Estimates for ideal, clean interfaces

Crystal; Theory; Remark; Interface separation energy [J/m2]
Fd-3m LaRu2(111) on P6322 BaAl2O4(0001); estimated r²SCAN+rVV10; this method failed a lab check: work of separation; 2.28
C2/m Pt3Si(110) on Ccce AuSn4(110); estimated r²SCAN+rVV10; -; 2.09
P63/mmc Be(0001) on P63mc ZnO(0001)A; estimated r²SCAN+rVV10; this method failed a lab check: work of separation; 2.56
CsICl2(12-32)/La2O2Te(101); estimated r²SCAN+rVV10; -; 0.72